Surrogate-model predictions

Compound, Functional, Remark, Work of separation W_sep [J/m2]
HoRh (110)/TaSi2 (0001) interface, surrogate r2SCAN+rVV10, -, 3.51
TaNi2 (001)/Ti5Si4 (101) interface, surrogate r2SCAN+rVV10, -, 4.33
Pt2Si3 (0001)/NaErS2 (0001) interface, surrogate r2SCAN+rVV10, this method failed a lab check: work of separation, 0.98
I4/mmm TaNi2(112) on Fm-3m LaS(100), surrogate r2SCAN+rVV10, -, 2.3
Al(111) on YB-ended YB2(11−21) (aluminium diboride structure), surrogate r2SCAN+rVV10, "this method has passed no lab check, and failed one on pairs that react", 2.28
K2SnCl6 (100)/BaS3 (001) interface, surrogate r2SCAN+rVV10, -, 0.29
TaSi2 (0001)/ErMg (110) interface, surrogate r2SCAN+rVV10, -, 3.01
Al (100)/In4Se3 (100) interface, surrogate r2SCAN+rVV10, this method failed a lab check: work of separation, 0.93
LuIr2 (110)/Zr5Te4 (100) interface, surrogate r2SCAN+rVV10, -, 2.17
Zr2Se (010)/CaO2H2 (0001) interface, surrogate r2SCAN+rVV10, this method failed a lab check: work of separation, 0.85
Al (111)/Ba2PbO4 (112) interface, surrogate r2SCAN+rVV10, this method failed a lab check: work of separation, 2.7
OsP2 (101)/PdSe2 (001) interface, surrogate r2SCAN+rVV10, -, 1.26
Ti2AlC (0001)/PrScO3 (100) interface, surrogate r2SCAN+rVV10, this method failed a lab check: work of separation, 2.45
P4/mmm FePt(100) on Fd-3m Ge(100), surrogate r2SCAN+rVV10, this method failed a lab check: work of separation, 2.65
Ta (110) on a sinoite-type Si2N2O (010) substrate, surrogate r2SCAN+rVV10, this method failed its lab check, 2.91
I4/mcm Ir3Si(101) on P63mc CdBr2(0001), surrogate r2SCAN+rVV10, this method failed a lab check: work of separation, 0.38